Machine-learning estimates, not calculations

Formula, Method, Remark, Separation work [J/m2]
fcc Cu(100)/cubic CsPbBr₃(110), surrogate r2SCAN+rVV10, this method failed a lab check: work of separation, 0.7
cubic LaCd(100)/cubic Ge(100), surrogate r2SCAN+rVV10, this method failed a lab check: work of separation, 3.6
cubic Ir₃Ge₇(100)/cubic Rb₂Te(110), surrogate r2SCAN+rVV10, this method failed a lab check: work of separation, 0.8
tetragonal TiAl₃(112)/orthorhombic HfSi₂(010), surrogate r2SCAN+rVV10, -, 3.6
hexagonal CaP(101̄0)/trigonal Si₃N₄(101̄0), surrogate r2SCAN+rVV10, -, 2.9
hexagonal Tc(101̄1)/tetragonal Nb₄N₅(100), surrogate r2SCAN+rVV10, -, 3.3
hexagonal NiSb(101̄0)/orthorhombic MgTi₂O₅(110), surrogate r2SCAN+rVV10, this method failed a lab check: work of separation, 0.4
CsCl-type HoRh(111)/rhombohedral LiCoO₂(0001), surrogate r2SCAN+rVV10, this method failed a lab check: work of separation, 2.3